ML-r2SCAN meta-GGA predicts that the (201) surface plane of Nb5Ge4 [Pnma] has a surface energy per unit area of 1.6 J m-2.
ML-r2SCAN+rVV10 predicts that the (211) surface of Tl10F12 [I41/a] has a surface energy per unit area of 0.3 J m-2.